Surrogate-model predictions for materials that may not exist (not simulated directly):

ML-r2SCAN predicts that the (100) surface of monoclinic Ca4Ru2N (C2) has a work function of 2.6 eV.
ML-r2SCAN predicts that the (001) surface of monoclinic Y2TaSi2 (C2/m) has a work function of 3.3 eV.
ML-r2SCAN gives the (101) surface of orthorhombic NbRuAs (Pnma) a work function of 4.2 eV.
ML-r2SCAN gives the (20-3) surface of monoclinic ordered Nb2Al1.5Ga4.5Fe3Pd (Cm) a work function of 4.5 eV.